Crystal  Symmetry  Method  Cohesive energy [eV/atom]
AgSc  P212121  ML-r²SCAN  3.68
Hf4InFeN2 (hafnium indium iron nitride)  P-6m2, no. 187  ML-r²SCAN  6.30
IrAs2O6  Cmcm, no. 63  ML-r²SCAN  4.33
Ga48NiRu2Rh14W7  Cm, no. 8  ML-r²SCAN  4.30
Mn6Sn7As9Pt4  R-3, no. 148  ML-r²SCAN  3.77
YB  P3m1  ML-r²SCAN  5.70
V8P5 (vanadium phosphide)  Amm2, no. 38  ML-r²SCAN  5.08
Y3ZnBi5  P63/mcm  ML-r²SCAN+rVV10  3.68
Hf2Zr2C2N  C2/m, no. 12  ML-r²SCAN  7.56
Mo9As (molybdenum arsenide)  I41/a, no. 88  ML-r²SCAN  5.32
Hg2SBrCl  C2/m  ML-r²SCAN+rVV10  2.02
SiTc4Sn3O16  Cm  ML-r²SCAN  5.41
Sr6Mg2Mn5Sn4  P-3  ML-r²SCAN  2.88
(NH4)2ReI6  Fm-3m  ML-r²SCAN+rVV10  2.99
Pt3Ge2 (platinum germanide)  P21/m, no. 11  ML-r²SCAN  5.38
ZrTiCo9Si24Rh3  P3m1  ML-r²SCAN  5.17
LaAgTa4 intermetallic  F-43m, no. 216  ML-r²SCAN  6.12
Ta2Ni9Si  P4/mmm  ML-r²SCAN  5.54
Li3Rb2PaO6 (lithium rubidium protactinium oxide)  C2/m, no. 12  ML-r²SCAN  4.74
Sr2Y2MgRu3O12  P1, no. 1  ML-r²SCAN  5.79
Mg8GaZn2 intermetallic  Immm, no. 71  ML-r²SCAN  1.82
Li2Hf2Al5Ga5 intermetallic  Pnma, no. 62  ML-r²SCAN  3.72
Ta2Cr7MnAs6S2  P-1  ML-r²SCAN  4.17
NpAg2  Fd-3m  ML-r²SCAN  3.46